Values estimated by a neural network for materials that may not exist.

Crystal & Space group & Functional & Static k value \\
\hline
ErGa$_2$Fe$_3$F$_{15}$ & Pbca, #61 & ML-r2SCAN+U and HSE06 & 6.9 \\
Li$_4$Rb$_2$O$_3$ & I4/mmm & ML-r2SCAN and HSE06 & 9.3 \\